Sr3Ga4Pt2O13 [F222] by ML-r2SCAN meta-GGA -> static dielectric constant 10
amorphous Si60Al40 oxynitride with 49% N by ML-r²SCAN+rVV10 (remark: a learned potential made the glass) -> Young's modulus 177 GPa
Ba2Cu(PO4)2 [C2/m] by ML-r²SCAN and HSE06 -> electronic permittivity 2.7
monolayer SnS on Ca2N by ML-r²SCAN+rVV10 -> unrelaxed work of separation 2.3 J/m²
La3Ga2O2Br [I-4m2], (001) surface by ML-r²SCAN+rVV10 -> surface energy 0.4 J/m2
Sr3Ga2N4 [C2/c] by ML-r2SCAN meta-GGA -> estimated band gap 2.1 eV
PuZrO4 [I-4m2], temperature: 300 by ML-r2SCAN meta-GGA -> mean lattice thermal conductivity with one isotope of each element at 300 K by the Boltzmann equation in r2SCAN 10 W/(m K)
Er3Cr9Te3As4 (001) surface [P21/m] by ML-RPBE -> adsorption energy of OH by RPBE -1.6 eV